formula & symmetry & theory & m$_h$* [mₑ] \\
\hline
YGaSe2 & Pm & ML-r²SCAN+rVV10 & 0.286 \\